Task: estimate the ML-r2SCAN+U and HSE06 result for Ba₃Bi₃TaSi₂O₁₄ in P1̄.
Answer: static permittivity 21.5

Q: What does ML-r²SCAN give for YCl₃Cu₄ in Im3̄m?
A: The energy of formation is -0.65 eV/atom.

Task: estimate the ML-r²SCAN result for YCu₂Ga₅ in Immm.
Answer: bulk modulus 93 GPa

Task: estimate the ML-GGA-PBEsol result for Co₂PtSb₆ in P3̄1m.
Answer: bulk modulus 114 GPa